Read every value below as a machine-learned estimate of what the stated method would give, not as a calculation or measurement. Some random noise has been added.

We report the estimated hybrid DFT (HSE06) pair binding energy (positive = bound) for neutral defects for a palladium substitutional on scandium paired with a phosphorus substitutional on scandium (Pd_{Sc}–P_{Sc}) in C-type Sc2O3 as about 1.77 eV.
The estimated hybrid DFT (HSE06) binding energy (energy released when two neutral defects form a neutral pair) for Bi substituting for Mo and the S adatom on neighbouring sites in MoTe2 monolayer is 1.3 eV.
As for Nb on Zr's site next to interstitial O in ZrSiO4 (I41/amd), the binding energy (positive if they attract) (between neutral defects) with estimated hybrid DFT (HSE06) comes out at 3.25 eV.
Evaluating the complex binding energy (positive if bound) for neutral pair from neutral constituents for the lithium-vacancy pair (Li<sub>Mo</sub>–V<sub>Mo</sub>) in molybdenite (molybdenum(IV) sulfide) (No. 194) with estimated hybrid DFT (HSE06) gives 0.4 eV.
The estimated hybrid DFT (HSE06) data give the E_bind (positive means attraction) for neutral defects for a substitutional silver impurity paired with a substitutional germanium impurity in cubic diamond (carbon) as -0.65 eV.
For a H_i-H_S pair in 2H-moly disulfide (P6_3/mmc), the binding energy of the complex (neutral defects, positive means attraction) at the estimated hybrid DFT (HSE06) level of theory is about 0.6 eV.
Going by estimated hybrid DFT (HSE06), the complex binding energy (neutral pair from neutral constituents, > 0 is attractive) for N at the O position adjacent to an interstitial Hf atom (N_O–Hfᵢ) in zinc oxide (ZnO) should be 3.3 eV.
According to estimated hybrid DFT (HSE06), the pairing energy (positive if bound) for neutral pair from neutral constituents for In-site Cu paired with Ga-site Pt in CuAu-I ordered InGaAs2 (long-range-ordered alloy) equals -0.18 eV.
The estimated hybrid DFT (HSE06) data give the binding energy (neutral defects, energy cost of separating the pair) for the Cl_P–Niᵢ pair in gallium phosphide (GaP) as 0.5 eV.
For reference, the estimated hybrid DFT (HSE06) Eb (neutral defects, energy cost of separating the pair) for As on La's site next to interstitial Pd in hexagonal La2O3 (P-3m1) is 1.9 eV.
If estimated hybrid DFT (HSE06) is used for interstitial Cl next to interstitial Sc in 2H-MoS2 (P63/mmc), the resulting binding energy (neutral pair from neutral constituents, positive = bound) is about 2.4 eV.
For Si-site Re adjacent to C-site Sb in zinc-blende silicon carbide, we find the estimated hybrid DFT (HSE06) E_bind (neutral pair from neutral constituents, positive means attraction) to be about 2.00 eV.
For a vacancy of O next to Fe on Ga's site in InGaZnO4 (P2/m, an ordered alloy), we find the estimated hybrid DFT (HSE06) binding energy of the complex (energy cost of separating the pair) for neutral pair from neutral constituents to be 0.2 eV.
